Estimates for ideal, clean interfaces

Task: estimate the surrogate r²SCAN+rVV10 result for ZnGeP2(110)/ScPtSb(110).
Answer: interfacial work of separation 1.52 J/m^2

Task: estimate the surrogate r²SCAN+rVV10 result for α-W(100)/BiCuS2(001) (remark: this method failed a lab check: work of separation).
Answer: interfacial work of separation 3.16 J/m^2

Q: What does surrogate r²SCAN+rVV10 give for Th(111)/TaAs(101)?
A: The interfacial work of separation is 3.03 J/m^2.

Q: What does surrogate r²SCAN+rVV10 give for Cmcm BaPd(010) on Pm-3m NbRh3(100)?
A: The interfacial work of separation is 1.96 J/m^2.

Task: estimate the surrogate r²SCAN+rVV10 result for Cu(111)/SrMg2As2(0001) (remark: this method failed a lab check: work of separation).
Answer: interfacial work of separation 1.41 J/m^2

Task: estimate the surrogate r²SCAN+rVV10 result for FeCo(110)/tetragonal YSi2(001).
Answer: interfacial work of separation 3.46 J/m^2

Task: estimate the surrogate r²SCAN+rVV10 result for P42/mnm CoGa3(100) on Pm-3m ErMg(110).
Answer: interfacial work of separation 2.83 J/m^2

Task: estimate the surrogate r²SCAN+rVV10 result for LaZn5(11-21)/tetragonal MoO2(001).
Answer: interfacial work of separation 2.05 J/m^2